These calculated values have been blurred a little, so none is exact

* 3C-SiC (space group F-43m), B on the C site next to N in place of one C atom: approximate HSE06 pair binding energy at total charge +1 0.19 eV
* SiGe, ordered as zinc blende (the real alloy is random), F interstitial carrying total charge +1: approximate r2SCAN (remark: At the lowest form or the saddle a carrier is only weakly bound, and spreads over much of the supercell) rate-limiting migration barrier (in all three dimensions) 0.95 eV
* wurtzite ZnO, substitutional In on the Zn sublattice paired with Mg in place of one Zn atom: approximate HSE06 binding energy evaluated at mid-gap -0.06 eV
* monoclinic ZrO2, vacant Zr site in the first coordination shell of Ti at a site normally held by Zr: approximate HSE06 (remark: some electrons of Ti_Zr–v_Zr(-5) may be the host's own; Ti_Zr–v_Zr(-5) may not be converged; Ti_Zr–v_Zr can rearrange into a lower defect) position of the -4/-5 level above the VBM 4.84 eV